Machine-learning estimates, not calculations

At the surrogate r2SCAN+rVV10 level, MnPt(001) [P4/mmm] on a CaZn2As2(10-11) [P-3m1] substrate (remark: this method failed a lab check: work of separation) shows a work of separation of 2.13 J/m².
According to surrogate r2SCAN+rVV10, Y2MoO6(100) [C2/c] on a ZnAl2Se4(100) [I-4] substrate has a work of separation of 1.3 J/m².
According to surrogate r2SCAN+rVV10, Mo2GaC(10-12) [P63/mmc] on a TaB(010) [Cmcm] substrate has a work of separation of 4.5 J/m².
At the surrogate r2SCAN+rVV10 level, PrCd(110) [Pm-3m] on a NaCl(110) [Fm-3m] substrate (remark: this method failed a lab check: work of separation) shows a work of separation of 0.81 J/m².
At the surrogate r2SCAN+rVV10 level, Cs(110) [Im-3m] on a GdGaO3(100) [Pnma] substrate (remark: this method failed a lab check: work of separation) shows a work of separation of 0.79 J/m².
At the surrogate r2SCAN+rVV10 level, Pm-3m TiRe(100) on Pm-3m YAg(111) shows a work of separation of 3.69 J/m².
According to surrogate r2SCAN+rVV10, P63mc ZnO(10-10) on I4/mcm BaTe2(112) has a work of separation of 0.9 J/m².
According to surrogate r2SCAN+rVV10, Pm-3m LiTl(110) on Fm-3m Co2FeAl(110) has a work of separation of 2.01 J/m².
At the surrogate r2SCAN+rVV10 level, P6/mmm CoSn(10-10) on I41/a CaWO4(101) (remark: this method failed a lab check: work of separation) shows a work of separation of 0.85 J/m².
According to surrogate r2SCAN+rVV10, Pt(001) on NaTaO3(010) (orthorhombic perovskite structure) (remark: this method failed a lab check: a work of adhesion's change between two substrates) has a work of separation of 0.98 J/m².
According to surrogate r2SCAN+rVV10, P6/mmm HfB2(0001) on P63/mmc AlTi4N3(0001) has a work of separation of 8.84 J/m².
According to surrogate r2SCAN+rVV10, RbH(100) [Fm-3m] on a SrN6(001) [Fddd] substrate has a work of separation of 0.39 J/m².
According to surrogate r2SCAN+rVV10, Rh(111) on YB-terminated YB2(11−21) (aluminium diboride type) (remark: this method has passed no lab check, and failed one on pairs that react) has a work of separation of 4.77 J/m².
According to surrogate r2SCAN+rVV10, AlN(11-20) [P63mc] on a GdNbO4(010) [C2/c] substrate has a work of separation of 2.57 J/m².
At the surrogate r2SCAN+rVV10 level, Al(110) [Fm-3m] on a Cu3Al(100) [Pmmn] substrate shows a work of separation of 2.35 J/m².
According to surrogate r2SCAN+rVV10, Fm-3m LaSe(100) on Fm-3m Au(111) has a work of separation of 1.99 J/m².
At the surrogate r2SCAN+rVV10 level, P-6m2 WC(10-10) on Pm-3m NbRh3(110) shows a work of separation of 4.91 J/m².
At the surrogate r2SCAN+rVV10 level, PtCoO2(0001) [R-3m] on a Sc2C(0001) [P-3m1] substrate shows a work of separation of 6.35 J/m².
At the surrogate r2SCAN+rVV10 level, CaAg(010) [Cmcm] on an AlTi4N3(0001) [P63/mmc] substrate shows a work of separation of 2.17 J/m².
At the surrogate r2SCAN+rVV10 level, Ta5B6(010) [Cmmm] on a KBr(110) [Fm-3m] substrate (remark: this method failed a lab check: work of separation) shows a work of separation of 0.58 J/m².
At the surrogate r2SCAN+rVV10 level, Sb(0001) [R-3m] on a FeNi3(111) [Pm-3m] substrate shows a work of separation of 1.78 J/m².
At the surrogate r2SCAN+rVV10 level, AlGaAs2(100) [P-4m2] [zincblende (110)] on a CdTe(110) [F-43m] substrate shows a work of separation of 0.53 J/m².
According to surrogate r2SCAN+rVV10, Ir(111) on VSi-terminated V3Si(001) (A15 type) (remark: this method has passed no lab check, and failed one on pairs that react) has a work of separation of 5.84 J/m².
At the surrogate r2SCAN+rVV10 level, CuAl2(101) [I4/mcm] on a Nb3Si2(110) [P4/mbm] substrate shows a work of separation of 3.76 J/m².